Learned estimates of DFT results for real and hypothetical materials:

According to ML-r2SCAN meta-GGA, BaSrInCl2F4 (#166) (absolute temperature 300 K) has an isotopically pure lattice thermal conductivity of 1.20 W/m·K.

At the ML-r2SCAN meta-GGA level, thallium in rhodium at 650 K shows a segregation free energy at grain boundaries (ΔF_seg) of -0.80 eV.

At the ML-r2SCAN+rVV10 level, a film of tetragonal NbP(001) on hexagonal LiPd(10-11) (remark: this method failed a lab check) shows an ideal work of separation of 3.25 J m⁻².

At the ML-r2SCAN+rVV10 level, a film of hexagonal MgTe(11-20) on rhombohedral InBO3(10-11) (remark: this method failed a lab check) shows an ideal work of separation of 1.04 J m⁻².